Every entry in this file is a machine-learned estimate of what the listed functional would return, not a calculated or measured result. Some random noise has been added.

With surrogate r2SCAN, the work of adhesion (energy per area to part the interface into relaxed surfaces, leaving the impurity where the energy is lower) for an overlayer of Pd(001) on RuO2(110) (rutile structure) with 1.1e15 H atoms per square centimetre at the buried interface (remark: not checked against measurements) is 0.9 J/m2.
Entry for Co(0001) bonded to Sn-ended SrSnO3(010) (orthorhombic perovskite structure) with 9.2e14 atoms/cm² of C in between (remark: this method failed a lab check: a work of adhesion's change between two substrates): surrogate r2SCAN+rVV10 relaxed adhesion energy (work per area to split the interface, minimized over which surface keeps the impurity) = 1.75 J/m2.
Surrogate r2SCAN separation energy per unit area (after relaxation, impurity kept on the side that minimizes the energy) for the Re(0001)/MgWO4(-111) (wolframite structure) junction incorporating H at a coverage of 0.68 ML (remark: not checked against measurements): 0.21 J/m2.
Surrogate r2SCAN | the W(110)-on-B-type pentoxide-type Nb2O5(111) interface carrying F at 0.57 monolayer coverage (remark: not checked against measurements) | relaxed separation work (lower of the values for leaving the impurity on the film or on the substrate) | 0.4 J/m²
Here the work of separation (relaxed separated slabs minus the joined interface, per unit area, with the impurity on its preferred side) for the Na(110)/B-ended ZrB2(0001) (aluminium diboride structure) interface with 2.6e14 atoms/cm² of B (remark: this method has passed no lab check, and failed one on pairs that react) is given by surrogate r2SCAN+rVV10 as 2.07 J/m².
In the case of the TiN(001)/TaN(11-20) (ε-TaN structure) stack with 5.1e14 atoms/cm² of H between the layers (remark: not checked against measurements), the work of separation (relaxed, with the impurity staying on whichever surface gives the lower energy) from surrogate r2SCAN is 0.36 J/m2.
The relaxed adhesion energy (work per area to split the interface, minimized over which surface keeps the impurity) that surrogate r2SCAN+rVV10 assigns to Tl(0001) on SnO2-ended BaSnO3(001) (cubic perovskite structure) with an amount of F equivalent to 1/3 ML between them (remark: this method failed a lab check: a work of adhesion's change between two substrates) is 1.4 J/m2.
For reference, the surrogate r2SCAN separation energy per unit area (after relaxation, impurity kept on the side that minimizes the energy) for Ag(111) bonded to MoB(110) (α-MoB structure) with a sheet density of 8.9e14 H atoms per cm² in between (remark: not checked against measurements) is 1.0 J/m2.
For the interfacial work of separation of the interface between Cr(110) and rock salt-type NbN(001) containing Al at a coverage of 0.20 ML (remark: this method has passed no lab check, and failed one on pairs that react), surrogate r2SCAN+rVV10 yields 2.15 J/m2.
The short answer is that the surrogate r2SCAN film-substrate work of separation (including relaxation, with the impurity remaining on the surface where it is more stable) for an interface holding 6.1e14 atoms/cm² of N between Al(111) and TaB(111) (CrB structure) (remark: not checked against measurements) is 2.3 J/m².
Surrogate r2SCAN puts the work of adhesion (energy per area to part the interface into relaxed surfaces, leaving the impurity where the energy is lower) for a film of Nb(110) on MgTiO3(10-14) (ilmenite structure) with H at a coverage of 0.44 ML at the interface (remark: not checked against measurements) at 1.3 J/m².
Surrogate r2SCAN+rVV10 puts the impurity-modified work of separation for SiO2(111) (α-cristobalite structure) covered first with S at 13.3 atoms per nm² and then with Ag(001) (remark: this method failed a lab check: a work of adhesion's change between two substrates) at 0.3 J/m2.
With exchange and correlation described by surrogate r2SCAN+rVV10, the impurity-modified work of separation for Ga2O3(100) (β-gallia structure) coated with Os(0001), with Al at 2.8 atoms per nm² at the boundary (remark: this method failed a lab check: a work of adhesion's change between two substrates) is 1.5 J/m2.
Modelling Mo(110) deposited over Cl at 7.4 atoms per nm² on rhombohedral perovskite-type LaAlO3(10-14) (remark: not checked against measurements) with surrogate r2SCAN, one finds that the relaxed separation energy per unit area is about 0.1 J/m2.
The surrogate r2SCAN+rVV10 relaxed separation work for Nb(110) on ilmenite-type MgTiO3(10-14) with 0.89 ML of C trapped beneath the film (remark: this method failed a lab check: a work of adhesion's change between two substrates) is 0.59 J/m2.
